Al₈LaNi₄Si in P4mm, tetragonal by ML-r2SCAN -> root mean square (RMS) electron velocity on the Fermi surface 6.29 ×10⁵ m/s